Approximate values from a learned model for possibly hypothetical materials.

We ran ML-r2SCAN+rVV10 on Sn<sub>2</sub>CaSb<sub>2</sub> in No. 1 and found that its formation energy per atom is -0.43 eV per atom.
When H<sub>22</sub>C<sub>27</sub>BrN<sub>3</sub>O<sub>4</sub> in No. 9 is calculated with ML-r2SCAN+rVV10, the formation energy per atom is -0.09 eV per atom.